amorphous 40.8Al2O3·35.2MgO·23.9HfO2
functional: ML-r2SCAN
remark: a learned potential made the glass
static relative permittivity εr: 10.8

amorphous Sc0.51Ti0.49O1.082N0.442
functional: ML-r2SCAN
remark: a learned potential made the glass
static relative permittivity εr: 28.5

amorphous 69.1HfO2·21.2P2O5·9.7ZrO2
functional: ML-r2SCAN
remark: a learned potential made the glass
static relative permittivity εr: 11.5

amorphous Y54Ca27Se19
functional: ML-r2SCAN
remark: a learned potential made the glass
static relative permittivity εr: 15.7

amorphous Zn58Zr31W11 oxide
functional: ML-r2SCAN
remark: a learned potential made the glass
static relative permittivity εr: 17.9

amorphous 73.4SiO2·13.9Na2O·12.7Al2O3
functional: ML-r2SCAN
remark: a learned potential made the glass
static relative permittivity εr: 5.35

amorphous Si0.65La0.17Ba0.13Nb0.05O1.385N0.284
functional: ML-r2SCAN
remark: a learned potential made the glass
static relative permittivity εr: 10.4

amorphous In63Ga24Zn13 oxide
functional: ML-r2SCAN
remark: a learned potential made the glass
static relative permittivity εr: 14.9